Estimated by a model fitted to DFT

surrogate r2SCAN predicts that Zn substituting Si and migrating via a Si vacancy in the 0 charge state in Si (space group Fd-3m) (diamond-cubic) has an energy barrier for diffusion (excluding formation) of 1.33 eV. ML-HSE06 gives silver migration by the interstitial mechanism in MgO (space group Fm-3m) (rock-salt, charge +2) a migration barrier of 0.8 eV.